Estimates for ideal, clean interfaces

According to ML-estimated r²SCAN+rVV10, the I4/mmm In(001)/P6/mmm LaGa2(10-12) interface has a work of separation of 1.8 J/m².
According to ML-estimated r²SCAN+rVV10, the P-3m1 Sm2O2S(0001)/P6_3/mmc InSe(0001) interface has a work of separation of 0.4 J/m².